{"formula": "CoSn₆IrPtRh₄", "sg": "Pmmn, orthorhombic", "xc": "ML-r²SCAN", "interband ε2 (0.5 eV)": 55}
{"formula": "Pt₂Li₃Ge₂", "sg": "C2/m, monoclinic", "xc": "ML-r²SCAN", "interband ε2 (0.5 eV)": 37.3}
{"formula": "Na3Cu4S4", "sg": "Pbam", "xc": "ML-r²SCAN", "interband ε2 (0.5 eV)": 7.3}
{"formula": "Zr₅Pb₃Si", "sg": "P6₃/mcm, hexagonal", "xc": "ML-r²SCAN", "interband ε2 (0.5 eV)": 41.6}
{"formula": "Sc₆Rh₅Sn", "sg": "Immm, orthorhombic", "xc": "ML-r²SCAN", "interband ε2 (0.5 eV)": 107}
{"formula": "Hf₃PdPt₁₂", "sg": "P4/mmm, tetragonal", "xc": "ML-r²SCAN", "interband ε2 (0.5 eV)": 47}
{"formula": "Ba2Au6PtSn", "sg": "C2/m", "xc": "ML-r²SCAN", "interband ε2 (0.5 eV)": 53}
{"formula": "ordered Zr₀.₅Ti₀.₅Ga", "sg": "P4/mmm, tetragonal", "xc": "ML-r²SCAN", "interband ε2 (0.5 eV)": 43.3}
{"formula": "Hf₂PdPt₅RhAu", "sg": "P-42m, tetragonal", "xc": "ML-r²SCAN", "interband ε2 (0.5 eV)": 60}
{"formula": "Mg₆AlZn₈Ga₂Si", "sg": "Pmmn, orthorhombic", "xc": "ML-r²SCAN", "interband ε2 (0.5 eV)": 112}
{"formula": "Ti₄GaPN₂", "sg": "P-6m2, hexagonal", "xc": "ML-r²SCAN", "interband ε2 (0.5 eV)": 53}
{"formula": "ScNi2Ga", "sg": "P63/mmc", "xc": "ML-r²SCAN", "interband ε2 (0.5 eV)": 60}
{"formula": "Zn₃Ga₃Co₄", "sg": "P-42₁m, tetragonal", "xc": "ML-r²SCAN", "interband ε2 (0.5 eV)": 42.1}
{"formula": "Ba₂ZnAu₂", "sg": "C2/m, monoclinic", "xc": "ML-r²SCAN", "interband ε2 (0.5 eV)": 62}
{"formula": "Tb₃Cu₂In₉", "sg": "Immm, orthorhombic", "xc": "ML-r²SCAN", "interband ε2 (0.5 eV)": 68}
{"formula": "LaCu₄V₂", "sg": "Cmmm, orthorhombic", "xc": "ML-r²SCAN", "interband ε2 (0.5 eV)": 66}